Machine-learning estimates, not calculations

Formula	Space group	System	Functional	Remark	Result
monoclinic HfO2	-	W_Hf substitutional defect and As substituting for Hf side by side	ML-estimated HSE06	-	association energy for As_Hf(-3) + W_Hf(-1) → As_Hf–W_Hf(-4) -0.2 eV
low quartz (SiO2)	-	complex of an extra, interstitial Cu atom and interstitial Si	estimated HSE06	shallow levels aren't counted	transition level below conduction band (+3/+1) 5.05 eV
wurtzite AlN	P63mc	As on N's site next to Ca on Al's site	ML-estimated HSE06	-	energy released by the reaction As_N(+1) + Ca_Al(-1) → As_N–Ca_Al(0) 0.82 eV
4H-SiC	P63mc	complex of a S_Si substitution and an O atom at an interstitial site	surrogate HSE06	shallow levels aren't counted	+2/0 charge-state transition energy above the VBM 1.19 eV
alpha-Al2O3	R-3c	Ga at an Al site paired with interstitial Li	ML-estimated HSE06	-	fixed-charge binding energy (q = -1) 1.77 eV
Si-I	-	nearest-neighbour pair of substitutional F on the Si site and Sn at a site normally held by Si	ML-predicted HSE06	shallow levels aren't counted	+2/+1 level, VBM-referenced 0.26 eV
Hf0.5Zr0.5O2 in hafnia's polar orthorhombic form, with Hf and Zr in alternate (001) planes	-	interstitial Cr atom carrying total charge +3	ML-r2SCAN	-	hopping barrier for long-range diffusion 2.65 eV
beta-Ga2O3	-	Ti_Ga-Co_i complex	surrogate HSE06	-	pair binding energy (Ti_Ga(+1) + Co_i(+1) → Ti_Ga–Co_i(+2)) -0.46 eV
beta-Si3N4	-	nearest-neighbor pair of interstitial O and an extra, interstitial N atom	ML-predicted HSE06	shallow levels aren't counted	transition level above valence band (-1/-2) 3.48 eV
wurtzite GaN	P63mc	Ga_i interstitial beside a F atom at an interstitial site	ML-estimated HSE06	-	binding energy, neutral complex from neutral partners 3.63 eV
bixbyite In2O3	-	Li at a site normally held by In and a single F interstitial on neighbouring sites	surrogate HSE06	-	binding energy (positive if they attract) (Li_In(0) + F_i(0) → Li_In–F_i(0)) 1.2 eV
monoclinic ZrO2	P21/c	Cl_O-Te_O complex	surrogate HSE06	shallow levels aren't counted	ε(+3/+1) above the valence band maximum 1.83 eV
bixbyite Y2O3	-	complex of the N-on-O substitution and one N atom in place of a host O atom at nearest-neighbour separation	ML-estimated HSE06	shallow levels aren't counted	thermodynamic charge transition level (+3/+2) from the valence band 2.13 eV
InP	-	Nb interstitial carrying total charge +2, zinc-blende	ML-estimated r2SCAN	-	migration barrier 1.61 eV